Estimates for ideal, clean interfaces

| Formula | Functional | Remark | Result |
|---|---|---|---|
| P6/mmm TaB2(0001) on I-42m Cu2CdGeTe4(103) | ML-predicted r2SCAN+rVV10 | this method failed a lab check: work of separation | work of interfacial separation 3.02 J m⁻² |
| cubic AlSb(111)B/tetragonal BaSe3(100) stack | ML-predicted r2SCAN+rVV10 | - | work of interfacial separation 1.12 J m⁻² |
| tetragonal InGaSb2(100) [zincblende (110)]/orthorhombic Ag2SiO3(011) stack | ML-predicted r2SCAN+rVV10 | - | work of interfacial separation 1.57 J m⁻² |
| tetragonal Ni2B(110)/tetragonal FePt(101) stack | ML-predicted r2SCAN+rVV10 | - | work of interfacial separation 3.59 J m⁻² |
| orthorhombic Fe3Al2Si4(010)/hexagonal BaAg5(11-21) stack | ML-predicted r2SCAN+rVV10 | - | work of interfacial separation 1.98 J m⁻² |
| cubic InP(111)A/α-GaGeTe(0001) stack | ML-predicted r2SCAN+rVV10 | - | work of interfacial separation 0.33 J m⁻² |
| rutile-type CoF2(100)/tetragonal AlInP2(100) [zincblende (110)] stack | ML-predicted r2SCAN+rVV10 | - | work of interfacial separation 1.51 J m⁻² |
| anti-ThCr2Si2-type La2BiO2(101)/cubic HfN(100) stack | ML-predicted r2SCAN+rVV10 | - | work of interfacial separation 1.49 J m⁻² |
| rhombohedral GeTe(11-20)/rhombohedral GeSb2Te4(0001) stack | ML-predicted r2SCAN+rVV10 | - | work of interfacial separation 0.34 J m⁻² |
| P21/m PbTi3O7(001) on Fm-3m Xe(111) | ML-predicted r2SCAN+rVV10 | - | work of interfacial separation 0.23 J m⁻² |
| Pd(111)–MoSi2(101) (molybdenum disilicide structure) interface | ML-predicted r2SCAN+rVV10 | this method has passed no lab check, and failed one on pairs that react | work of separation (WoS) 4.38 J m⁻² |
| R-3m PtTe(0001) on P6/mmm YCu5(10-10) | ML-predicted r2SCAN+rVV10 | - | work of interfacial separation 1.76 J m⁻² |
| body-centered cubic Na(111)/cubic CoSi(111) stack | ML-predicted r2SCAN+rVV10 | - | work of interfacial separation 1.67 J m⁻² |
| monoclinic HfS3(001)/orthorhombic ZnSiN2(010) stack | ML-predicted r2SCAN+rVV10 | - | work of interfacial separation 0.37 J m⁻² |
| P42/mnm FeF2(110) on P3221 SiO2(10-11) | ML-predicted r2SCAN+rVV10 | - | work of interfacial separation 1.74 J m⁻² |
| P4/mmm FeNi(100) on I41/a CaMoO4(001) | ML-predicted r2SCAN+rVV10 | this method failed a lab check: work of separation | work of interfacial separation 1.48 J m⁻² |